According to ML-r2SCAN+rVV10 shifted to the HSE06 gap, KCa6Sb2As2I3Br4 (C2/m) has a photon energy at which the direct absorption coefficient reaches 1 μm⁻¹ of 1.78 eV.
According to ML-r2SCAN+rVV10, Ca5Ag5Sb (P3m1) has a total DOS at the Fermi energy of 0.329 per eV per atom.